Calculated results with some random noise added

{"compound": "C", "space_group": "Fd-3m", "system": "one O atom in place of a host C atom next to substitutional Ge on the C site", "method": "approximate HSE06", "E(0/-1) − E_VBM [eV]": 4.23}
{"compound": "bixbyite In2O3", "system": "Si substituting for In immediately neighbouring interstitial O", "method": "approximate HSE06", "+1/-1 level, VBM-referenced [eV]": 2.15}
{"compound": "theta-Al2O3", "space_group": "C2/m", "system": "F at a site normally held by O directly beside the F-on-O substitution", "method": "approximate HSE06", "transition level for 0/-1 relative to the VBM [eV]": 6.14}
{"compound": "monoclinic HfO2", "system": "vacant O site", "method": "approximate HSE06", "-1/-2 charge-state transition energy above the VBM [eV]": 5.75}
{"compound": "rock-salt MgO", "system": "nearest-neighbor pair of interstitial H and Ti in place of one Mg atom", "method": "approximate HSE06", "location of ε(+2/+1) above the valence band edge [eV]": 3.07}
{"compound": "4H-SiC", "system": "interstitial H directly beside a vacant C site", "method": "approximate HSE06", "+1/0 level relative to the VBM [eV]": 1.65}
{"compound": "zinc-blende GaP", "space_group": "F-43m", "system": "Zn replacing a Ga atom paired with a Ga vacancy", "method": "approximate HSE06", "remark": "the host may rearrange around Zn_Ga–v_Ga(-2); Zn_Ga–v_Ga can rearrange into a lower defect", "-2/-3 ionization level above the VBM [eV]": 1.13}
{"compound": "monoclinic ZrO2", "system": "single Sc atom replacing Zr as a nearest neighbour of Ti occupying one Zr site", "method": "approximate HSE06", "-1/-2 charge-state transition energy above the VBM [eV]": 3.7}
{"compound": "Si2N2O", "space_group": "Cmc21", "system": "Al atom occupying a Si site paired with B on the Si site", "method": "approximate HSE06", "0/-1 thermodynamic level (from VBM) [eV]": 0.89}
{"compound": "rhombohedral LaAlO3", "space_group": "R-3c", "system": "Hf substituting for Al as a nearest neighbour of a vacancy on the Al sublattice", "method": "approximate HSE06", "remark": "the host may rearrange around Hf_Al–v_Al(+2); the host may rearrange around Hf_Al–v_Al(+1)", "+2/+1 charge-state transition energy above the VBM [eV]": 1.03}
{"compound": "HfZrO4", "space_group": "Pc", "system": "N_O substitutional defect next to a vacant O site, an ordered alloy", "method": "approximate HSE06", "remark": "a level of N_O–v_O may be missing", "thermodynamic -2/-3 level above the valence band [eV]": 5.27}
{"compound": "β-Ga2O3", "space_group": "C2/m", "system": "single Si atom replacing Ga and the S-on-O substitution on neighbouring sites", "method": "approximate HSE06", "remark": "S_O–Si_Ga(+7) may not be converged; S_O–Si_Ga(+5) has rearranged away from the named sites; S_O–Si_Ga(+5) may not be converged; the host may rearrange around S_O–Si_Ga(+5); the host may rearrange around S_O–Si_Ga(+7)", "ε(+7/+5) referenced to the valence band edge [eV]": 0.25}